1. La6Y3Zr3Bi2Ru4 (I4mm), neutral Ru vacancy, Ru-rich: ML-DFT (r2SCAN) formation energy 1.49 eV
2. MnFeGaO4 (Imma, #74): ML-r²SCAN+U hole mass 1.82 m_e
3. CoScCrO4 (P4122, #91): ML-hybrid DFT (HSE06) predicted band gap 4.05 eV
4. MgFe2Se4 (P-1, #2), native magnesium interstitial: ML-r²SCAN+rVV10 with HSE06 band edges (remark: further charges may be stable) transition level above valence band (+1/0) 1.28 eV
5. Se0.39Si0.25Te0.22Sb0.14 glass: ML-hybrid DFT (HSE06) (remark: a learned potential made the glass) predicted gap without tail states 2.17 eV
6. CuV4O11 (Cm, #8), Cu–V exchange defect, charge: 0: ML-DFT (r2SCAN) energy to exchange two nearby atoms 1.73 eV
7. CsSc3N4 (R-3m, #166): ML-DFT (r2SCAN) bulk modulus 131 GPa
8. (111)-oriented TiPt12W3 surface (Im-3m, #229): ML-DFT (r2SCAN) work function 5.19 eV